NdAlO₃(01-12)/Ge(100) heterojunction by ML-r²SCAN+rVV10 with HSE06 band edges (remark: 4f levels left out) → hole barrier from NdAlO₃ into Ge -3.2 eV